However they are worded, all statements below give machine-learned estimates of the named method's results, not calculations or measurements. Some random noise has been added.

Going by estimated r2SCAN, the relaxed separation work (lower of the values for leaving the impurity on the film or on the substrate) for the interface between Sn(100) and LaGaO3(120) (orthorhombic perovskite structure) containing an amount of Cr equivalent to 0.62 ML (remark: not checked against measurements) should be 0.8 J/m².
Checked the estimated r2SCAN work of separation for W(110) on β-gallia-type Ga2O3(100) with an amount of Mn equivalent to 1/2 ML between them (remark: not checked against measurements) and got 1.49 J/m2.
For a film of Au(001) on Al-ended 211 MAX-type Nb2AlC(0001) with Ti at an areal density of 7.0 nm^-2 at the interface (remark: this method has passed no lab check, and failed one on pairs that react), the relaxed work of separation (impurity left on the energetically preferred surface) at the estimated r2SCAN+rVV10 level of theory is 3.20 J/m².
Estimated r2SCAN puts the relaxed film-substrate work of separation for the Pb(111)-on-NaCl(110) (rock salt structure) interface carrying 2/3 ML of C (remark: not checked against measurements) at 0.00 J/m².
For reference, the estimated r2SCAN interfacial work of separation (both surfaces relaxed, impurity retained by the one that binds it more strongly) for Nb(110) on Ti2N(111) (anti-rutile structure) with a sheet density of 5.5e14 Cl atoms per cm² trapped beneath the film (remark: not checked against measurements) is 0.1 J/m².
If you need the impurity-modified work of separation for a film of TiN(001) on β-YF3-type YF3(010) with 1.4e15 O atoms per square centimetre at the interface (remark: this method failed a lab check: a work of adhesion's change between two substrates), estimated r2SCAN+rVV10 gives 0.4 J/m2.
Property: relaxed interfacial work of separation; system: the Ag(001)/molybdenum disilicide-type WSi2(001) interface after the addition of 6.5e14 Cl atoms per square centimetre (remark: not checked against measurements); estimated r2SCAN value: 0.3 J/m2.
For the Pt(001)/X1 oxyorthosilicate-type La2SiO5(100) boundary decorated with 11.4 atoms/nm² of S (remark: not checked against measurements), the interfacial work of separation (both surfaces relaxed, impurity retained by the one that binds it more strongly) at the estimated r2SCAN level of theory is 0.30 J/m².
The estimated r2SCAN+rVV10 data give the relaxed work of separation (impurity left on the energetically preferred surface) for the interface between TiN(001) and LiTaO3(11-20) (lithium niobate structure) containing 6.2e14 O atoms per square centimetre (remark: this method failed a lab check: a work of adhesion's change between two substrates) as 2.0 J/m².
We consider a film of TiN(001) on Al-ended 211 MAX-type V2AlC(0001) with B impurities at 7.0e14 cm⁻² at the interface (remark: not checked against measurements), for which the estimated r2SCAN work of separation (relaxed, with the impurity staying on whichever surface gives the lower energy) is 1.43 J/m2.
The estimated r2SCAN+rVV10 number for the impurity-modified work of separation of La2SiO5(100) (X1 oxyorthosilicate structure) coated with Rh(111), with H impurities at 1.3e15 cm⁻² at the boundary (remark: this method failed a lab check: a work of adhesion's change between two substrates) is 1.00 J/m².
The relaxed separation energy per unit area for Sn(100) on fluorite-type CeO2(111) with 1.1e15 C atoms per square centimetre between them (remark: this method failed a lab check: a work of adhesion's change between two substrates), according to estimated r2SCAN+rVV10, is 0.7 J/m².
Using estimated r2SCAN+rVV10, we find that the relaxed work of separation (impurity left on the energetically preferred surface) for the Ce(111)-on-delafossite-type PtCoO2(11-20) interface carrying 6.9e14 Ti atoms per square centimetre (remark: this method has passed no lab check, and failed one on pairs that react) is about 3.2 J/m².
Density functional theory with estimated r2SCAN puts the work of adhesion (energy per area to part the interface into relaxed surfaces, leaving the impurity where the energy is lower) for TiN(001) (rock salt structure) covered first with 9.8e14 N atoms per square centimetre and then with Pd(001) (remark: not checked against measurements) at 0.1 J/m².
We report the estimated r2SCAN interfacial work of separation for an overlayer of CuAu(101) on molybdenum disilicide-type WSi2(101) with a sheet density of 6.5e14 O atoms per cm² at the buried interface (remark: not checked against measurements) as 0.99 J/m².
Within the estimated r2SCAN+rVV10 approximation, the relaxed film-substrate work of separation for In2O3(11-20) (corundum structure) covered first with an amount of H equivalent to 1/4 ML and then with Pt(111) (remark: this method failed a lab check: a work of adhesion's change between two substrates) takes the value about 1.1 J/m².
Entry for tugarinovite-type MoO2(010) coated with Sb(0001), with 3/4 ML of F at the boundary (remark: this method has passed no lab check, and failed one on pairs that react): estimated r2SCAN+rVV10 interfacial work of separation = 0.3 J/m2.
